Wherever a method is named below, the value is a machine-learned estimate of what it would give, not a calculation or measurement. Some random noise has been added.

When an interface holding 6.5 atoms of O per square nanometre between Pt(001) and SiO<sub>2</sub>(101) (α-cristobalite type) (remark: not checked against measurements) is treated with ML-r2SCAN meta-GGA, the relaxed separation work (lower of the values for leaving the impurity on the film or on the substrate) is 0.1 J/m2.
Note that the ML-r2SCAN+rVV10 interfacial work of separation (both surfaces relaxed, impurity retained by the one that binds it more strongly) for In(101) bonded to rock salt-structured VN(001) with 1.3e15 atoms/cm² of C in between (remark: this method has passed no lab check, and failed one on pairs that react) is 0.3 J/m2.
The relaxed work of separation obtained with ML-r2SCAN+rVV10 for an interface holding an amount of H equivalent to 0.20 ML between TiAl(101) and Pd-terminated delafossite-structured PdCoO<sub>2</sub>(0001) (remark: this method has passed no lab check, and failed one on pairs that react) is 5.1 J/m2.
Note that the ML-r2SCAN+rVV10 work of adhesion (energy per area to part the interface into relaxed surfaces, leaving the impurity where the energy is lower) for the Co(0001)/rock salt-structured TiC(110) junction incorporating F at a coverage of 0.60 ML (remark: this method has passed no lab check, and failed one on pairs that react) is 1.4 J/m2.
